Estimates for ideal, clean interfaces

ML-estimated r2SCAN+rVV10 gives YAg(100) on a SrRuO$_3$(010) substrate a work per unit area to separate the interface into two free surfaces of 5.37 J/m².
ML-estimated r2SCAN+rVV10 predicts that Ta$_3$Al$_2$C(110) on a PtSb(10$\bar{1}$0) substrate has a work per unit area to separate the interface into two free surfaces of 2.82 J/m².
ML-estimated r2SCAN+rVV10 predicts that ErMg(100) on a WC(10$\bar{1}$0) substrate has a work per unit area to separate the interface into two free surfaces of 4.01 J/m².
ML-estimated r2SCAN+rVV10 gives Li(110) on a ThO$_2$(111) substrate (remark: this method failed a lab check: work of separation) a work per unit area to separate the interface into two free surfaces of 0.72 J/m².
ML-estimated r2SCAN+rVV10 predicts that CuCl(100) on a NaCl(100) substrate has a work per unit area to separate the interface into two free surfaces of 0.4 J/m².
ML-estimated r2SCAN+rVV10 gives P63mc MgTe(10-10) on P21/c La2SiO5(100) a work per unit area to separate the interface into two free surfaces of 1.09 J/m².
ML-estimated r2SCAN+rVV10 predicts that Ag(110) on a cubic CdSe(111)A substrate (remark: this method failed a lab check: work of separation) has a work per unit area to separate the interface into two free surfaces of 0.97 J/m².
ML-estimated r2SCAN+rVV10 gives LaS(100) on a Re(0001) substrate a work per unit area to separate the interface into two free surfaces of 2.06 J/m².
ML-estimated r2SCAN+rVV10 gives PtSi(100) on a TbVO$_4$(110) substrate (remark: this method failed a lab check: work of separation) a work per unit area to separate the interface into two free surfaces of 1.37 J/m².
ML-estimated r2SCAN+rVV10 predicts that F-43m GaAs(110) on Fm-3m Ba2MgWO6(110) has a work per unit area to separate the interface into two free surfaces of 0.74 J/m².
ML-estimated r2SCAN+rVV10 gives R-3m Y2C(0001) on R3c Ag3AsS3(11-20) (remark: this method failed a lab check: work of separation) a work per unit area to separate the interface into two free surfaces of 2.69 J/m².
ML-estimated r2SCAN+rVV10 predicts that Pd$_4$S(100) on a ZrSi(001) substrate has a work per unit area to separate the interface into two free surfaces of 4.28 J/m².